Estimates, from a fitted model

For each compound: ML-estimated formation enthalpy per atom [eV/atom]; ML-estimated Debye temperature Θ_D [K]; ML-estimated highest phonon frequency [cm⁻¹]
Ag1 Ga3 is -0.03 236 200
LiAuCl4 is -0.9 149 430
Sr₀.₈₅Ba₀.₁₅H₂O₂ is -2.0 333 3900
Bi1 S1 is -0.30 165 250
Li1 Sb2 is -0.30 216 260
Cd4 Cl9 Tl1 is -1.3 168 260
Al2 Cl1 La1 O4 is -3.4 463 830
Cl2 H4 O2 Zn1 (C2/m) is -1.2 265 2900
P11 Rb3 is -0.32 188 580
Y3TeS2N is -2.1 283 480
Cl4 Pt1 Rb2 is -1.6 148 330
H2 Mn1 O5 Se1 is -1.2 333 2400
TiCO3 is -2.3 485 1400
S4 Ta1 Y1 is -1.6 253 400
Hg1 V1 is 0.11 251 220
Ag1 K1 Se2 is -0.63 163 210
Pd2 Sr3 is -0.50 181 160
Ca1 Y2 is -0.02 225 160
O1 Pt4 is -0.05 203 380
Mo₁.₈Pt₀.₂ is -0.05 393 280
Co1 Cr1 O6 Ti1 is -2.1 443 930
In4 Se8 Si1 is -0.63 189 450
Ba1 H6 O8 Te2 is -1.4 260 2200
Ru₀.₃Hf₀.₇Se₁.₉₅ is -1.1 191 250
Al1 Ca1 F1 O4 Sn1 is -3.0 509 840
AlF8Na2Sb is -3.1 321 630
CrGeSe4 is -0.48 220 330
Zn2Sn3Br10 is -0.9 133 210
Nb2Co3Ru is -0.21 417 340
C4 F7 Nd3 O9 is -2.9 396 1600
NaAg9Te5 is -0.20 139 190
Cl2 La3 O5 Yb1 is -3.6 317 590